Surrogate-model predictions

| Formula | System | Theory | Binding energy (positive if they attract) (Sc_Hf(-1) + Na_i(0) → Sc_Hf–Na_i(-1)) [eV] |
|---|---|---|---|
| baddeleyite-type HfO2 | interstitial Na neighboring a Sc substitutional on Hf | ML-predicted HSE06 | 0.35 |